{"compound": "amorphous SiO₂/HfO₂ gate stack with 75% Ge–25% Tl oxide dipole layer", "method": "ML-r2SCAN", "remark": "a learned potential made the glass; this method failed a lab check; the HfO2 is largely crystalline", "threshold shift [V]": -0.51}
{"compound": "SiO₂/HfO₂ (amorphous, oxide dipole layer with La/Ta = 50/50, La + Ta dose: 3.6×10¹⁴ atoms/cm²)", "method": "ML-r2SCAN", "remark": "a learned potential made the glass; this method failed a lab check; the HfO2 is largely crystalline", "threshold shift [V]": -0.36}
{"compound": "amorphous SiO₂/HfO₂ gate stack with 75% Na–25% Ba oxide dipole layer", "method": "ML-r2SCAN", "remark": "a learned potential made the glass; this method failed a lab check; the HfO2 is largely crystalline", "threshold shift [V]": -1.57}
{"compound": "TmO_x-inserted amorphous SiO₂/HfO₂ at a cation dose of 10.9×10¹⁴ cm⁻²", "method": "ML-r2SCAN", "remark": "a learned potential made the glass; this method failed a lab check; the HfO2 is largely crystalline", "threshold shift [V]": -0.24}
{"compound": "amorphous SiO₂/HfO₂ gate stack with 50% Eu–50% V oxide dipole layer", "method": "ML-r2SCAN", "remark": "a learned potential made the glass; this method failed a lab check; the HfO2 is largely crystalline", "threshold shift [V]": -0.27}
{"compound": "amorphous SiO2/HfO2 with an oxide layer of 75% Ho and 25% Ca", "method": "ML-r2SCAN", "remark": "a learned potential made the glass; this method failed a lab check; the HfO2 is largely crystalline", "threshold shift [V]": -0.50}
{"compound": "amorphous SiO2/HfO2 with an oxide layer of 50% Pr and 50% Ga", "method": "ML-r2SCAN", "remark": "a learned potential made the glass; this method failed a lab check; the HfO2 is largely crystalline", "threshold shift [V]": -0.33}
{"compound": "amorphous SiO₂/HfO₂ gate stack with 75% Pr–25% Ge oxide dipole layer", "method": "ML-r2SCAN", "remark": "a learned potential made the glass; this method failed a lab check; the HfO2 is largely crystalline", "threshold shift [V]": -0.49}
{"compound": "amorphous SiO₂/HfO₂ gate stack with 50% Al–50% Pr oxide dipole layer", "method": "ML-r2SCAN", "remark": "a learned potential made the glass; this method failed a lab check; the HfO2 is largely crystalline", "threshold shift [V]": -0.33}
{"compound": "amorphous SiO2/HfO2 with an oxide layer of 50% Sc and 50% Ho, at 10.9×10¹⁴ cations/cm²", "method": "ML-r2SCAN", "remark": "a learned potential made the glass; this method failed a lab check; the HfO2 is largely crystalline", "threshold shift [V]": -0.24}
{"compound": "amorphous SiO₂/HfO₂ gate stack with 75% Y–25% Be oxide dipole layer", "method": "ML-r2SCAN", "remark": "a learned potential made the glass; this method failed a lab check; the HfO2 is largely crystalline", "threshold shift [V]": -0.30}
{"compound": "amorphous SiO2/HfO2 with an oxide layer of 75% Pr and 25% Ta", "method": "ML-r2SCAN", "remark": "a learned potential made the glass; this method failed a lab check; the HfO2 is largely crystalline", "threshold shift [V]": -0.45}